Estimates, from a fitted model

Columns: ML-estimated room-temperature thermal conductivity [W/(m K)]; ML-estimated formation enthalpy [eV/atom]; ML-estimated melting point [kelvins]; ML-estimated bulk modulus [GPa]
Si₂Ru, 16.8, -0.50, 1800, 200
Na₂H₅C₆SFO₅, 1.56, -0.8, 530, 19
Yb₀.₁₈Ho₂.₈₂NbO₇, 0.98, -3.7, 2300, 140
Ag₃AlSe₃, 0.294, -0.46, 1100, 43
Nd₂Y₂SiO₈, 2.08, -3.8, 2300, 150
Er0.8Ta0.2, 10.5, 0.00, 1600, 56
K5PtBr7, 0.61, -1.6, 790, 15
NdSc₀.₈₆₄Tm₀.₀₃₆Sb, 5.1, -1.1, 2000, 68